Calculated results with some random noise added

[approximate HSE06] polar orthorhombic HfO2, substitutional Sr on the Hf sublattice paired with substitutional Y on the Hf sublattice (remark: the host may rearrange around Sr_Hf–Y_Hf(+2); the host may rearrange around Sr_Hf–Y_Hf(+1)): +2/+1 level relative to the VBM = 0.21 eV